Neural-network predictions for possibly hypothetical materials (not first-principles results).

ML-r²SCAN predicts that ZnInRu2Pt28 (P42/mmc) has a plasma energy ħω_p of 4.34 eV.

ML-r²SCAN gives rhombohedral La$_3$Al$_2$In$_3$Pd$_4$ (R-3m) a plasma energy ħω_p of 3.50 eV.

ML-r2SCAN, from the Fermi surface gives orthorhombic La$_3$ThN$_4$ (Cmmm) a mean plasma energy ħω_p of 3.92 eV.

ML-r2SCAN, from the Fermi surface predicts that orthorhombic HoAgNi (Pnma) has a mean plasma energy ħω_p of 3.70 eV.

ML-r²SCAN predicts that ZnNi2Au (P4/mmm) has a plasma energy ħω_p of 5.31 eV.

ML-r2SCAN+U gives SnCu2GaF8 (P-1) a plasma energy ħω_p of 0.87 eV.

ML-r²SCAN predicts that tetragonal Hf$_2$FeRh$_5$ (P4mm) has a plasma energy ħω_p of 3.83 eV.

ML-r²SCAN predicts that Ca2RhAu3Ge4 (P-4m2) has a plasma energy ħω_p of 4.75 eV.

ML-r²SCAN gives cubic HfCo$_4$Pd (F-43m) a plasma energy ħω_p of 3.60 eV.

ML-r²SCAN predicts that cubic ScNbPd$_2$ (Fm-3m) has a plasma energy ħω_p of 4.80 eV.

ML-r²SCAN gives tetragonal YHfAu (P4/nmm) a plasma energy ħω_p of 3.47 eV.

ML-r²SCAN predicts that hexagonal ordered Hf$_{0.5}$Zr$_{0.5}$Zn$_3$ (P-6m2) has a plasma energy ħω_p of 4.14 eV.